Values estimated by a neural network for real and hypothetical materials (not calculations).

ML-r2SCAN+rVV10 with HSE06 band edges run on Bi4N2Se3 [No. 14], nitrogen vacancy defect, in the growth that favours it most (remark: further charges may be stable) finished: formation energy ΔEf with the Fermi level at the center of the bandgap = 0.96 eV
ML-r2SCAN+rVV10 run on AlSb3O6 [P21] finished: CBM effective mass = 1.17 m_0
ML-HSE06 + spin-orbit coupling run on HgxMg1−xTe (x = 0.125)/CdS interface (substrate: CdS0.25Te0.75(001)) (remark: this method failed a lab check) finished: CBO (CdS relative to Hg0.125Mg0.875Te) = -1.29 eV
ML-HSE06 run on clinobarylite (BaBe2Si2O7) finished: electronic part of the relative permittivity (εel) = 2.85